Within ML-HSE06 + SOC, GaAs/Al$_{0.125}$Ga$_{0.875}$As$_{0.3125}$Sb$_{0.6875}$ on In$_{0.125}$Al$_{0.875}$Sb(001) (remark: this method failed a lab check) is found to have a valence band offset of GaAs with respect to Al$_{0.125}$Ga$_{0.875}$As$_{0.3125}$Sb$_{0.6875}$ of -0.10 eV.

Within ML-hybrid DFT (HSE06), MgAl$_{2}$Te$_{4}$ in Pnma is found to have a high-frequency relative permittivity of 7.18.

A (110)-oriented surface of Ba$_{3}$Mo$_{2}$O$_{8}$ in C2/c (from the bulk band edges) was studied in ML-hybrid DFT (HSE06), where its IP equals 2.94 eV.

CaBiO$_{2}$(NO$_{3}$) in Cm was studied in ML-DFT (r2SCAN), where its high-frequency relative permittivity equals 3.47.

Within ML-r²SCAN+rVV10 with HSE06 band edges, a cubic Ir(100) contact on tetragonal AgAlSe$_{2}$(110) (remark: this method failed a lab check) is found to have an electron barrier height of 0.66 eV.

Sc$_{8}$PdPt$_{3}$Se$_{18}$ in P$\bar{3}$m1 was studied in ML-r²SCAN+rVV10, where its predicted E$_{gap}$ equals 0.10 eV.

Within ML-DFT (r2SCAN), Li3Ni13Zn2 in P6/mmm is found to have a plasma frequency ω$_{p}$ of 4.18 eV.

Within ML-hybrid DFT (HSE06), DyPdAs in P-6m2 (remark: 4f levels left out) is found to have a predicted E$_{gap}$ of 0.00 eV.